Machine-learning estimates, not calculations

[ML-estimated r²SCAN+rVV10] I-42d AgAlSe2(110) on I41/amd TaBO4(110): work of separation = 0.85 J/m²
[ML-estimated r²SCAN+rVV10] AgCu2PS4 (110) [Pmn21] grown on Ag2GeS3 (110) [Cmc21]: work of separation = 0.32 J/m²